Rough figures, taken from calculations and perturbed at random

[approximate HSE06] beta-Ga2O3, interstitial H beside F replacing an O atom: +2/0 transition level relative to the CBM (downward) = 0.22 eV